{"formula": "SrSc2F8 (strontium scandium fluoride)", "sg": "C2/m", "xc": "ML-r²SCAN", "shear modulus μ [GPa]": 43.9}
{"formula": "TiMn2C2 (titanium manganese carbide)", "sg": "P-3m1", "xc": "ML-r²SCAN", "shear modulus μ [GPa]": 120}
{"formula": "Sr2Ag2Ir3Se9", "sg": "P1", "xc": "ML-r²SCAN+rVV10", "shear modulus μ [GPa]": 23.0}
{"formula": "La2TiSiSb2S12", "sg": "Pnma", "xc": "ML-r²SCAN+D4", "shear modulus μ [GPa]": 21.5}
{"formula": "intermetallic Ti2AgCd", "sg": "P4mm", "xc": "ML-r²SCAN", "shear modulus μ [GPa]": 44.5}
{"formula": "Ni9Ge26S29", "sg": "R-3m", "xc": "ML-r²SCAN+rVV10", "shear modulus μ [GPa]": 39.1}
{"formula": "intermetallic TaVAl2", "sg": "I4/mmm", "xc": "ML-r²SCAN", "shear modulus μ [GPa]": 71}
{"formula": "K5TlB2O7", "sg": "C2/c", "xc": "ML-r²SCAN", "shear modulus μ [GPa]": 19.3}
{"formula": "GaHfS2", "sg": "P63mc", "xc": "ML-r²SCAN+rVV10", "shear modulus μ [GPa]": 25.4}
{"formula": "KYPdO3 (potassium yttrium palladium oxide)", "sg": "C2/m", "xc": "ML-r²SCAN", "shear modulus μ [GPa]": 47.0}
{"formula": "Sr2Ca5La3Ga2Ni11", "sg": "P1", "xc": "ML-r²SCAN+rVV10", "shear modulus μ [GPa]": 21.5}
{"formula": "MnFe4Ca", "sg": "Pmma", "xc": "ML-r²SCAN", "shear modulus μ [GPa]": 44.4}